Machine-learning estimates, not calculations

Task: estimate the surrogate HSE06 hybrid DFT result for Ga substituting for Si paired with Sn substituting for Si in alpha-quartz silica (remark: shallow levels aren't counted).
Answer: transition level above valence band (0/-1) 1.58 eV

Task: estimate the ML-predicted HSE06 hybrid DFT result for F substituting for C paired with F substituting for C in 4H-silicon carbide.
Answer: binding energy (positive if they attract) (F_C(0) + F_C(0) → F_C–F_C(0)) 2.36 eV

Q: What does ML-estimated HSE06 hybrid DFT give for a vacancy of S next to interstitial Fe in zinc-blende ZnS in F-43m (remark: shallow levels aren't counted)?
A: The transition level above valence band (+2/+1) is 1.11 eV.

Q: What does ML-predicted HSE06 hybrid DFT give for K substituting for Si paired with the N vacancy in β-silicon nitride in P63/m (remark: shallow levels aren't counted)?
A: The transition level above valence band (+2/0) is 1.17 eV.

Q: What does ML-estimated HSE06 hybrid DFT give for In substituting for Si paired with La substituting for Zr in zircon (ZrSiO4)?
A: The binding energy (positive if they attract) (In_Si(0) + La_Zr(0) → In_Si–La_Zr(0)) is 0.25 eV.

Task: estimate the ML-HSE06 hybrid DFT result for Ba substituting for Hf paired with interstitial Cr in monoclinic hafnium oxide (remark: shallow levels aren't counted).
Answer: transition level above valence band (+4/+2) 0.45 eV

Q: What does ML-HSE06 hybrid DFT give for Fe substituting for Hf paired with interstitial F in hafnium silicate (HfSiO4) in I41/amd?
A: The binding energy (positive if they attract) (Fe_Hf(0) + F_i(0) → Fe_Hf–F_i(0)) is 0.9 eV.

Task: estimate the ML-estimated HSE06 hybrid DFT result for Sr substituting for Ga paired with W substituting for Ga in cubic gallium phosphide.
Answer: binding energy (positive if they attract) (Sr_Ga(-1) + W_Ga(+2) → Sr_Ga–W_Ga(+1)) 0.83 eV